ML estimates for known or invented materials (not simulated directly)

Calculations on LaCo3Sb [Imma, no. 74] with ML-r2SCAN meta-GGA yield a density of states at the Fermi energy including spin-orbit interaction of 0.537 per eV per atom.
With ML-r2SCAN meta-GGA, we obtain for Zr2NiZn5 [Pbam] a resistivity scaling figure of merit ρλ for the best axis of 15.2 ×10⁻¹⁶ Ω m².
Calculations on Sr3RhSb2O9 [P-3m1, no. 164] with ML-r2SCAN meta-GGA yield an elastic constant C12 of 98 GPa.
With ML-r2SCAN meta-GGA, we obtain for Ag6GaPb [Amm2] a lightness in the CIE L*a*b* color space of 89.9.
Calculations on BaMg5O6 [C2/m, no. 12] (at 300 K) with ML-r2SCAN+rVV10 yield a lattice thermal conductivity at a crystallite size of 100 nm of 2.52 W m⁻¹ K⁻¹.
With ML-r2SCAN meta-GGA, we obtain for Ba2Sr2Zr3Pd12Pt35 [P1, no. 1] a hyperbolic bandwidth of 0.000 eV.
With ML-r2SCAN meta-GGA, we obtain for Sr2Ni2Zn [Ama2, no. 40] a phonon free energy at 50 K of 21.5 meV per atom.
Calculations on KSbO3 [Fd-3m] (at 300 K) with ML-r2SCAN meta-GGA yield a lattice component of thermal diffusivity of 1.42 mm²/s.
With ML-r2SCAN+rVV10, we obtain for K2O2 [P-62m] a maximum phonon gap of 378 cm⁻¹.
With ML-r2SCAN meta-GGA, we obtain for TaTiMn2Ni3Pt [P4/mmm, no. 123] a predicted band gap including spin-orbit coupling of 0.00 eV.
Calculations on Zr6TiGa2 [P-62m, no. 189] with ML-r2SCAN meta-GGA yield a lowest plasmon excitation energy of 16.3 eV.
With ML-r2SCAN+rVV10, we obtain for La4SnTe3 [P6/mmm, no. 191] a resistivity scaling figure of merit ρλ for the best axis of 25.1 ×10⁻¹⁶ Ω m².